Surrogate-model predictions

AlB2-type YSi₂(112̄0) deposited on Sr₂Sn(100) by ML-r2SCAN+rVV10 (remark: this method failed a lab check: work of separation) -> work of separation per unit area 0.89 J/m2